Surrogate-model predictions

Formula, Theory, Remark, Interfacial work of separation [J m⁻²]
R-3m Sb2Te3(0001) on P63/mmc LaSeF(0001), surrogate r²SCAN+rVV10, -, 0.37
RuB2 (100)/NiSi (111) stack, surrogate r²SCAN+rVV10, -, 3.45
Ag2ZnSnS4 (103)/Sr3P2O8 (01-15) stack, surrogate r²SCAN+rVV10, -, 0.91
CuInSe2 (101)/FeP2 (010) stack, surrogate r²SCAN+rVV10, -, 0.88
Immm Nb3B4(101) on F-43m CdTe(110), surrogate r²SCAN+rVV10, this method failed a lab check: work of separation, 1.64
hexagonal Co (0001)/NdMg2 (111) stack, surrogate r²SCAN+rVV10, -, 3.02
Tl (10-11)/hexagonal CdSe (10-10) stack, surrogate r²SCAN+rVV10, this method failed a lab check: work of separation, 0.53
Cu3Au (110)/RbLuO2 (10-14) stack, surrogate r²SCAN+rVV10, this method failed a lab check: work of separation, 1.13
Er (10-11)/GdVO4 (100) stack, surrogate r²SCAN+rVV10, this method failed a lab check: work of separation, 2.61
Al (111)/LiC (101) stack, surrogate r²SCAN+rVV10, this method failed a lab check: work of separation, 0.41
LaMg3 (111)/HfB2 (10-11) stack, surrogate r²SCAN+rVV10, -, 2.61
N-ended TaN (10−12) (tungsten carbide structure)/Ce (111) interface, surrogate r²SCAN+rVV10, "this method has passed no lab check, and failed one on pairs that react", 3.73
CaO (110) (rock salt type)/Ni (111) interface, surrogate r²SCAN+rVV10, this method failed a lab check: a work of adhesion's change between two substrates, 1.71
SiGe (110)/RbLaO2 (10-14) stack, surrogate r²SCAN+rVV10, -, 0.7
Nd2O2Se (0001)/Pr2O2S (0001) stack, surrogate r²SCAN+rVV10, -, 2.03
Pt (110)/TiAl (110) stack, surrogate r²SCAN+rVV10, -, 5.52